# Values estimated by a neural network for possibly hypothetical materials (not calculations)

With ML-r2SCAN, we obtain for nickel fluoride (Ni3F) (I-4) a reflectance (550 nm) of 54.7 %. Calculations on La3CO (P-1) with ML-r2SCAN+rVV10 yield a reflectance (633 nm) of 42.6 %. Calculations on Er3CuSiS7 (P63) with ML-r2SCAN+rVV10 yield an elastic constant (C33) of 90 GPa. With ML-r2SCAN with HSE06 band edges, we obtain for a S-on-O antisite in AgBiOS (P4/nmm) (under the most favorable growth conditions for the defect) (remark: further charges may be stable) a formation energy with Fermi level at valence band top (charge +2) of 1.68 eV. With ML-r2SCAN+SOC, we obtain for Lu2As2P2O13 (P-42m) a valence spin splitting of 0.03 meV. Calculations on Tl6PbBr8 (R-3) with ML-r2SCAN+rVV10 and r2SCAN yield an electron polaron binding of 62 meV. With ML-r2SCAN+rVV10, we obtain for cobalt iridium sulfide (CoIr2S5) (P-1) a permittivity at 633 nm (ε1) of 12.2. With ML-r2SCAN, we obtain for Sn3GaSb9P3 (R3m) a reflectance (633 nm) of 56.9 %. Calculations on Ca2GeRh7 (Cmm2) with ML-vdW-DF-cx yield a net moment of 0.000 μB per atom. With ML-r2SCAN, we obtain for In5CdSbAs4S5 (C2221) (evaluated at temperature T = 300 K) a median speed (heat carriers) of 1.76 km/s. Calculations on Hf2SnGe2Ru4Rh (P-6m2) with ML-r2SCAN yield an absorption of a small sphere in water (400 to 700 nm) of 9.9 μm²/μm³. Calculations on silver cadmium aluminum telluride (AgCd2AlTe4) (I-4) with ML-HSE06 yield a density of 5.42 g/cm³. With ML-r2SCAN, we obtain for Fe3ZnRh12 intermetallic (P321) a resistivity times mean free path along best axis of 11.4 ×10⁻¹⁶ Ω m². Calculations on BaCo2P2 (I4/mmm) with ML-r2SCAN yield a largest spin moment within a sphere of 0.63 μB. Calculations on cesium protactinium fluoride (CsPaF6) (R-3) with ML-r2SCAN shifted to the HSE06 gap+SOC yield a refractive index at 589 nm of 1.49. With ML-r2SCAN, we obtain for yttrium titanium niobium germanide (Y6Ti3Nb6Ge8) (P42/mnm) an elastic constant (C66) of 103.3 GPa.